Estimated by a model fitted to DFT

With ML-r²SCAN+rVV10, we obtain for hexagonal Ho(101̄0) grown on tetragonal V₅Si₃(110) a work of separation of 3.58 J/m².

With ML-r²SCAN+rVV10, we obtain for hexagonal MoSe₂(0001) grown on tetragonal Bi₂O₂Se(101) a work of separation of 0.36 J/m².

With ML-r²SCAN+rVV10, we obtain for tetragonal Nb₅Si₃(110) grown on cubic BeS(110) (remark: this method failed a lab check: work of separation) a work of separation of 1.67 J/m².

Calculations on 1T'-MoTe₂(001) grown on orthorhombic Pt₂Ge₃(100) with ML-r²SCAN+rVV10 yield a work of separation of 1.54 J/m².

Calculations on hexagonal Ti₅Si₃(101̄1) grown on cubic K₂Pt(110) with ML-r²SCAN+rVV10 (remark: this method failed a lab check: work of separation) yield a work of separation of 1.69 J/m².

Calculations on hcp Lu(101̄0) grown on tetragonal Zr₂Ni(101) with ML-r²SCAN+rVV10 yield a work of separation of 2.93 J/m².

With ML-r²SCAN+rVV10, we obtain for C15 MgCu₂(110) grown on cubic BaMoO₃(110) a work of separation of 1.43 J/m².

Calculations on cubic SrHg(100) grown on cubic Si(100) with ML-r²SCAN+rVV10 (remark: this method failed a lab check: work of separation) yield a work of separation of 3.02 J/m².

With ML-r²SCAN+rVV10, we obtain for C49 ZrSi₂(021) grown on hexagonal SrIn₂P₂(101̄0) (remark: this method failed a lab check: work of separation) a work of separation of 0.78 J/m².

Calculations on tetragonal CrO₂(110) grown on trigonal CaCd₂P₂(101̄1) with ML-r²SCAN+rVV10 (remark: this method failed a lab check: work of separation) yield a work of separation of 1.07 J/m².

Calculations on Pt(001) on Sn-ended Zr2SnC(0001) (211 MAX structure) with ML-r²SCAN+rVV10 (remark: this method has passed no lab check, and failed one on pairs that react) yield a work of separation of 4.18 J/m².

With ML-r²SCAN+rVV10, we obtain for cubic YMg(110) grown on Mn5Si3-type Y₅Si₃(101̄0) a work of separation of 2.11 J/m².

Calculations on fluorite-type PrH₂(111) grown on trigonal CaMg₂Bi₂(0001) with ML-r²SCAN+rVV10 (remark: this method failed a lab check: work of separation) yield a work of separation of 0.87 J/m².

Calculations on Fd-3m LuIr2(111) on P63/mmc Ru(10-10) with ML-r²SCAN+rVV10 yield a work of separation of 4.67 J/m².

With ML-r²SCAN+rVV10, we obtain for hexagonal SrAgP(101̄0) grown on zircon-type NbBO₄(110) a work of separation of 0.48 J/m².

Calculations on tetragonal Sn(101) grown on orthorhombic InI(001) with ML-r²SCAN+rVV10 (remark: this method failed a lab check: work of separation) yield a work of separation of 0.45 J/m².

Calculations on Pbcn V2C(111) on P6/mmm BaAg5(10-10) with ML-r²SCAN+rVV10 yield a work of separation of 2.36 J/m².

Calculations on Fm-3m Al(111) on P-3m1 Li2CeP2(10-11) with ML-r²SCAN+rVV10 (remark: this method failed a lab check: work of separation) yield a work of separation of 1.12 J/m².

With ML-r²SCAN+rVV10, we obtain for hexagonal WC(101̄0) grown on olivine-type BeAl₂O₄(100) (remark: this method failed a lab check: work of separation) a work of separation of 1.22 J/m².

Calculations on Ibam SiS2(100) on R-3c LaAlO3(0001) with ML-r²SCAN+rVV10 yield a work of separation of 0.39 J/m².

Calculations on cubic ZrN(100) grown on tetragonal NbP(001) with ML-r²SCAN+rVV10 yield a work of separation of 5.12 J/m².

With ML-r²SCAN+rVV10, we obtain for orthorhombic Co₂Si(100) grown on cubic V₃Ge(110) a work of separation of 6.05 J/m².

With ML-r²SCAN+rVV10, we obtain for Fd-3m Ti2C(100) on P63/mmc Tl(0001) a work of separation of 1.59 J/m².

With ML-r²SCAN+rVV10, we obtain for I41md NbP(001) on Fddd Sc2Te3(001) (remark: this method failed a lab check: work of separation) a work of separation of 1.86 J/m².